Estimated by a model fitted to DFT

[ML-r2SCAN+rVV10] monoclinic TiO(201)/cubic Li2S(110) interface (remark: this method failed a lab check: work of separation): work of separation = 1 J/m^2
[ML-r2SCAN+rVV10] L12 Ni3Si(110)/body-centered cubic W(110) interface: work of separation = 5.2 J/m^2
[ML-r2SCAN+rVV10] Pm-3m Ni3Si(111) on Fm-3m HoN(100) (remark: this method failed a lab check: work of separation): work of separation = 2.1 J/m^2
[ML-r2SCAN+rVV10] hexagonal Ta5N6(0001)/β-Ta2N(0001) interface: work of separation = 3.4 J/m^2
[ML-r2SCAN+rVV10] R-3m AgInO2(01-12) on F-43m YPtSb(100): work of separation = 1.6 J/m^2
[ML-r2SCAN+rVV10] Fm-3m NdTe(100) on I-42m Cu2HgSiTe4(001) (remark: this method failed a lab check: work of separation): work of separation = 0.9 J/m^2
[ML-r2SCAN+rVV10] Fm-3m GdSb(100) on Pnma SrRuO3(010): work of separation = 3.4 J/m^2
[ML-r2SCAN+rVV10] inverse perovskite Ti3InN(111)/body-centered cubic Li(111) interface: work of separation = 2.1 J/m^2
[ML-r2SCAN+rVV10] orthorhombic LaAsTe(001)/trigonal Ag2BaS2(0001) interface: work of separation = 1 J/m^2
[ML-r2SCAN+rVV10] cubic PmPo(100)/cubic KBr(100) interface (remark: this method failed a lab check: work of separation): work of separation = 0.6 J/m^2
[ML-r2SCAN+rVV10] Im-3m Na(110) on R-3m NaHoS2(10-14) (remark: this method failed a lab check: work of separation): work of separation = 0.7 J/m^2
[ML-r2SCAN+rVV10] Pd(111)/TaN-terminated Ta2N(11−21) (remark: this method has passed no lab check, and failed one on pairs that react): work of separation = 4.6 J/m^2